non-crystalline Ga$_2$O$_3$-SnO$_2$ (39.9 mol% Ga$_2$O$_3$, balance SnO$_2$) was studied in ML-r2SCAN+rVV10 (remark: a learned potential made the glass), where its Young's modulus equals 130 GPa.
Within ML-r2SCAN+rVV10, non-crystalline Te$_{61}$Y$_{33}$Se$_6$ (remark: a learned potential made the glass) is found to have a Young's modulus of 35.4 GPa.
amorphous Zn56Ge40Nb4 oxide was studied in ML-r2SCAN+rVV10 (remark: a learned potential made the glass), where its Young's modulus equals 81 GPa.
Within ML-r2SCAN+rVV10, a-Hf$_{0.75}$Zn$_{0.25}$ (remark: a learned potential made the glass) is found to have a Young's modulus of 94 GPa.
Within ML-r2SCAN+rVV10, amorphous In13Si9Se78 (remark: a learned potential made the glass) is found to have a Young's modulus of 17.1 GPa.
Within ML-r2SCAN+rVV10, non-crystalline Se$_{54}$Si$_{39}$As$_7$ (remark: a learned potential made the glass) is found to have a Young's modulus of 20.6 GPa.
amorphous Al49Hf29Zr13Si9 oxynitride with 28% N was studied in ML-r2SCAN+rVV10 (remark: a learned potential made the glass), where its Young's modulus equals 158 GPa.
Within ML-r2SCAN+rVV10, non-crystalline Ge$_{56}$Te$_{24}$Sb$_{11}$Ga$_9$ (remark: a learned potential made the glass) is found to have a Young's modulus of 50.0 GPa.
non-crystalline HfO$_2$-Ta$_2$O$_5$-La$_2$O$_3$ (28.7 mol% Ta$_2$O$_5$ and 4.7 mol% La$_2$O$_3$, balance HfO$_2$) was studied in ML-r2SCAN+rVV10 (remark: a learned potential made the glass), where its Young's modulus equals 117 GPa.
Within ML-r2SCAN+rVV10, non-crystalline Hf$_{0.6}$Y$_{0.29}$Mg$_{0.11}$O$_x$N$_y$ (N/(N+O) = 0.71) (remark: a learned potential made the glass) is found to have a Young's modulus of 139 GPa.
amorphous Pb50La23Al15Ti12 oxide was studied in ML-r2SCAN+rVV10 (remark: a learned potential made the glass), where its Young's modulus equals 46.9 GPa.
non-crystalline C$_{68}$Si$_{13}$Ni$_{12}$H$_7$ (density 2.987 g/cm³) was studied in ML-r2SCAN+rVV10 (remark: a learned potential made the glass), where its Young's modulus equals 375 GPa.
non-crystalline Ni$_{77}$H$_{23}$ (density 2.062 g/cm³) was studied in ML-r2SCAN+rVV10 (remark: a learned potential made the glass), where its Young's modulus equals 127 GPa.
Within ML-r2SCAN+rVV10, non-crystalline Se$_{77}$K$_{19}$Y$_4$ (remark: a learned potential made the glass) is found to have a Young's modulus of 15.6 GPa.
non-crystalline SiO$_2$-Y$_2$O$_3$-GeO$_2$-Ga$_2$O$_3$ (21.4 mol% Y$_2$O$_3$, 11.3 mol% GeO$_2$ and 4.4 mol% Ga$_2$O$_3$, balance SiO$_2$) was studied in ML-r2SCAN+rVV10 (remark: a learned potential made the glass), where its Young's modulus equals 85 GPa.
non-crystalline S$_{47}$As$_{29}$Ge$_{24}$ was studied in ML-r2SCAN+rVV10 (remark: a learned potential made the glass), where its Young's modulus equals 22.5 GPa.
a-Ni$_{73}$B$_{21}$Mo$_6$ was studied in ML-r2SCAN (remark: a learned potential made the glass; the modulus is about 15% above a fully relaxed glass's), where its Young's modulus equals 141 GPa.
Within ML-r2SCAN+rVV10, non-crystalline Zr$_{0.63}$La$_{0.37}$O$_x$N$_y$ (N/(N+O) = 0.3) (remark: a learned potential made the glass) is found to have a Young's modulus of 109 GPa.
Within ML-r2SCAN+rVV10, non-crystalline TiO$_2$-La$_2$O$_3$-Ta$_2$O$_5$ (25.2 mol% La$_2$O$_3$ and 10.9 mol% Ta$_2$O$_5$, balance TiO$_2$) (remark: a learned potential made the glass) is found to have a Young's modulus of 97 GPa.
Within ML-r2SCAN+rVV10, non-crystalline B$_2$O$_3$-CaO-ZnO-Al$_2$O$_3$ (30.3 mol% B$_2$O$_3$, 22.1 mol% ZnO and 7.6 mol% Al$_2$O$_3$, balance CaO) (remark: a learned potential made the glass) is found to have a Young's modulus of 67 GPa.
Within ML-r2SCAN+rVV10, non-crystalline BO$_x$N$_y$ (N/(N+O) = 0.43) (remark: a learned potential made the glass) is found to have a Young's modulus of 79 GPa.
Within ML-r2SCAN+rVV10, amorphous Hf45Nb37Zr18 oxide (remark: a learned potential made the glass) is found to have a Young's modulus of 116 GPa.
non-crystalline Al$_2$O$_3$-MgO-SrO (34.2 mol% SrO and 26.6 mol% Al$_2$O$_3$, balance MgO) was studied in ML-r2SCAN+rVV10 (remark: a learned potential made the glass), where its Young's modulus equals 93 GPa.
amorphous Si28As28Se44 was studied in ML-r2SCAN+rVV10 (remark: a learned potential made the glass), where its Young's modulus equals 18.3 GPa.
non-crystalline S$_{40}$As$_{33}$Ga$_{27}$ was studied in ML-r2SCAN+rVV10 (remark: a learned potential made the glass), where its Young's modulus equals 38.2 GPa.
amorphous Mg61Ba22Ti17 oxide was studied in ML-r2SCAN+rVV10 (remark: a learned potential made the glass), where its Young's modulus equals 83 GPa.
non-crystalline Ga$_2$O$_3$-In$_2$O$_3$-ZrO$_2$ (38.7 mol% In$_2$O$_3$ and 19.8 mol% ZrO$_2$, balance Ga$_2$O$_3$) was studied in ML-r2SCAN+rVV10 (remark: a learned potential made the glass), where its Young's modulus equals 114 GPa.
Within ML-r2SCAN+rVV10, non-crystalline Se$_{68}$Te$_{20}$Ge$_{12}$ (remark: a learned potential made the glass) is found to have a Young's modulus of 14.5 GPa.
Within ML-r2SCAN+rVV10, non-crystalline Nb$_2$O$_5$-SiO$_2$-GeO$_2$-B$_2$O$_3$ (31.2 mol% SiO$_2$, 27 mol% GeO$_2$ and 1.4 mol% B$_2$O$_3$, balance Nb$_2$O$_5$) (remark: a learned potential made the glass) is found to have a Young's modulus of 58 GPa.
Within ML-r2SCAN+rVV10, non-crystalline Si$_{0.7}$N$_{0.3}$ (density 2.865 g/cm³) (remark: a learned potential made the glass) is found to have a Young's modulus of 182 GPa.
Within ML-r2SCAN+rVV10, non-crystalline Te$_{58}$Ga$_{35}$Se$_7$ (remark: a learned potential made the glass) is found to have a Young's modulus of 27.2 GPa.
non-crystalline SiO$_2$-CaO-La$_2$O$_3$-Na$_2$O (17.3 mol% CaO, 5.9 mol% La$_2$O$_3$ and 2.2 mol% Na$_2$O, balance SiO$_2$) was studied in ML-r2SCAN+rVV10 (remark: a learned potential made the glass), where its Young's modulus equals 67 GPa.